ML-r2SCAN+rVV10 predicts that a dilute Ti solute in Bi (space group R-3m) has an enthalpy of dissolution of the solute from its elemental form of 1.36 eV.
ML-r2SCAN gives an isolated Sn solute atom in bcc Ru an enthalpy of dissolution of the solute from its elemental form of 0.36 eV.
ML-r2SCAN predicts that an isolated Cu solute atom in bcc Nb has an enthalpy of dissolution of the solute from its elemental form of 0.46 eV.
ML-r2SCAN predicts that an isolated Ba solute atom in Al (space group #141) has an enthalpy of dissolution of the solute from its elemental form of 2.74 eV.
ML-r2SCAN predicts that a dilute Sc solute in Ta (space group Im-3m) has an enthalpy of dissolution of the solute from its elemental form of 0.85 eV.
ML-r2SCAN gives an isolated Ge solute atom in U (space group #229) an enthalpy of dissolution of the solute from its elemental form of -0.84 eV.
ML-r2SCAN predicts that an isolated Rh solute atom in Cr (space group #229) has an enthalpy of dissolution of the solute from its elemental form of 0.19 eV.
ML-r2SCAN predicts that an isolated Sn solute atom in Cu (space group #141) has an enthalpy of dissolution of the solute from its elemental form of 0.49 eV.